Surrogate-model predictions

* HfO2 in Pca21, complex of cadmium substituting for hafnium and an iron interstitial: surrogate HSE06 equilibrium binding energy at mid-gap 0.98 eV